Machine-learning estimates, not calculations

According to ML-predicted HSE06, a complex of B on the W site and substitutional Br on the S sublattice in bulk 2H-WS2 (remark: shallow levels aren't counted) has a thermodynamic charge transition level (-1/-2) from the valence band of 0.73 eV.
At the estimated HSE06 level, a complex of a Ga_Si substitution and a Li atom occupying a Zr site in zircon-type ZrSiO4 (remark: shallow levels aren't counted) shows a E(+2/+1) − E_VBM of 0.03 eV.
At the estimated HSE06 level, Ga substituting for O and the N interstitial on neighbouring sites in wurtzite ZnO (P63mc) (remark: shallow levels aren't counted) shows a (+3/+2) level measured from the valence band maximum of 0.53 eV.
At the surrogate HSE06 level, a vacancy on the O site paired with a Na atom at an interstitial site in β-Ga2O3 (remark: shallow levels aren't counted) shows a transition level for +3/+1 relative to the VBM of 2.4 eV.
At the ML-predicted HSE06 level, a vanadium interstitial defect adjacent to a H interstitial defect in hexagonal La2O3 (P-3m1, #164) (remark: shallow levels aren't counted) shows an E(−/2−) - E_VBM of 4.83 eV.
According to ML-estimated HSE06, the V_O-Fe_i pair in polar orthorhombic HfO2 (remark: shallow levels aren't counted) has a +2/+1 level relative to the VBM of 3.9 eV.
At the ML-HSE06 level, Zn on the Al sublattice and C at a site normally held by O side by side in θ-Al2O3 (remark: shallow levels aren't counted) shows a E(-2/-3) − E_VBM of 5.39 eV.
At the surrogate HSE06 level, the nearest-neighbour configuration of the Mg-on-Si substitution and an interstitial Fe atom in β-Si3N4 (remark: shallow levels aren't counted) shows an energy of the -1/-2 transition above the valence band top of 4.55 eV.